Estimated by a model fitted to DFT

I4/mmm Mn2Au(001) on I-42d CaGeN2(110) by ML-r2SCAN+rVV10 (remark: this method failed a lab check: work of separation) -> W_sep 2.25 J m-2